Machine-learning estimates (not simulated directly).

Compound  Symmetry  Case  Method  Remark  Result
cubic Zr4BN3(110) surface  Pm-3m, #221  -  ML-r2SCAN meta-GGA  -  surface energy σ 2.06 J m⁻²
MgTiO3  R-3c  (11-20) surface  ML-r2SCAN meta-GGA  -  surface energy σ 1.26 J m⁻²
crystalline Pb3Lu on amorphous SiO2  -  -  ML-r2SCAN meta-GGA  a learned potential made the glass; this method failed a lab check  WF_eff 3.88 eV
interface between a-Si0.9B0.1O0.78N0.78 and monolayer MoS2  -  -  ML-r2SCAN with hybrid band edges  a learned potential made the glass; this method failed a lab check  electron barrier from MoS2 into Si0.9B0.1O0.78N0.78 2.55 eV
monoclinic CaMgCl4  P2/c, #13  temperature: 300  ML-r2SCAN meta-GGA  -  Tr(κL)/3 of the isotopically pure material at room temperature (BTE, r2SCAN functional) 1.67 W/(m·K)
TaB2(10-12)/CeO2(111) interface  -  -  ML-r2SCAN+rVV10  this method failed a lab check  separation work 2.69 J m⁻²
monoclinic InAl2Sb3(010) surface  Cc, #9  -  ML-r2SCAN meta-GGA  -  VBM depth below vacuum 5.02 eV
monoclinic Ca2Ag3Pd2  C2/m, #12  -  ML-r2SCAN meta-GGA  -  compression modulus 72 GPa
tetragonal HfYN  P4/nmm, #129  -  ML-PBEsol + SOC  -  room-temperature resistivity 32.1 μΩ-cm
monoclinic NiScCl5  C2/c, #15  -  ML-r2SCAN+U  without LO-TO splitting  highest-frequency Γ mode without LO–TO splitting 349 1/cm
MgSn2O5  Cc  -  ML-HSEsol  -  total (electronic + ionic) dielectric constant 10.9
orthorhombic Na2CuN  Cmcm, #63  -  ML-r2SCAN meta-GGA  -  total (electronic + ionic) dielectric constant 11.8
V(110) on CaMoO4(001) (scheelite structure)  -  -  ML-r2SCAN+rVV10 with HSE06 band edges  -  φBn 0.57 eV
LiAlSnO4  Pnma  -  ML-HSE06 hybrid DFT  -  ε∞ 3.30
Si0.5Na0.32B0.18Ox glass  -  -  ML-r2SCAN+rVV10  a learned potential made the glass  ρ 2.26 g/cc
Ir(110)/monolayer PdS2 junction  -  -  ML-r2SCAN+rVV10 with HSE06 band edges  this method failed a lab check  φBn 0.84 eV